Learned estimates of DFT results

We ran ML-DFT-HSE06 on a F vacancy (V_F) in trigonal magnesium nickel cobalt fluoride MgNiCoF6 in No. 163 (remark: further charges may be stable) and found that its (0/−1) CTL above the VBM is 4.5 eV.
We ran ML-DD-RSH-CAM on O on the As site (O_As) in tetragonal SrCdAsF in No. 129 (remark: further charges may be stable) and found that its (0/−1) CTL above the VBM is 1.5 eV.
We ran ML-r2SCAN+rVV10 with HSE06 band edges on Cr on the Ge site (Cr_Ge) in monoclinic Ag2CdGeTe3Se in No. 8 (remark: further charges may be stable) and found that its (0/−1) CTL above the VBM is 0.5 eV.
We ran ML-DFT-HSE06 on Pb on B's site in PbB2O4 in P2/c (remark: further charges may be stable) and found that its (0/−1) CTL above the VBM is 1.5 eV.
We ran ML-r2SCAN with HSE06 band edges on a Li vacancy (V_Li) in triclinic ordered K1.25Li0.75MoO4 in No. 1 (remark: further charges may be stable) and found that its (0/−1) CTL above the VBM is 1.8 eV.
We ran ML-r2SCAN with HSE06 band edges on a Cu vacancy (V_Cu) in triclinic Al4Tl3CuSn6Te2 in No. 2 (remark: further charges may be stable) and found that its (0/−1) CTL above the VBM is 0.1 eV.
When an O vacancy (V_O) in triclinic yttrium bismuth titanium oxide YBi7Ti6O24 in No. 1 is calculated with ML-r2SCAN with HSE06 band edges (remark: further charges may be stable), the (0/−1) CTL above the VBM is 3.4 eV.
When Mg on the Sc site (Mg_Sc) in monoclinic scandium niobium oxide ScNbO4 in No. 13 is calculated with ML-DD-RSH-CAM (remark: further charges may be stable), the (0/−1) CTL above the VBM is 1.7 eV.
We ran ML-DFT-HSE06 on P on the S site (P_S) in breathing pyrochlore LiInCr4S8 (remark: further charges may be stable) and found that its (0/−1) CTL above the VBM is 0.9 eV.
We ran ML-DFT-HSE06 on N on the Se site (N_Se) in monoclinic BaB2Se4 in No. 9 (remark: further charges may be stable) and found that its (0/−1) CTL above the VBM is 0.8 eV.
We ran ML-DFT-HSE06 on Sn on Lu's site in LuVO4 in I41/amd (remark: further charges may be stable) and found that its (0/−1) CTL above the VBM is 3.8 eV.
When N on the O site (N_O) in monoclinic calcium aluminum oxide CaAl2O4 in No. 11 is calculated with ML-r2SCAN with HSE06 band edges (remark: further charges may be stable), the (0/−1) CTL above the VBM is 2.4 eV.